Surrogate-model predictions for known or invented materials

Compound & Space group & Functional & Average electron effective mass [m_e] \\
\hline
BaAuSF & Cmme & ML-DFT-r2SCAN & 0.55 \\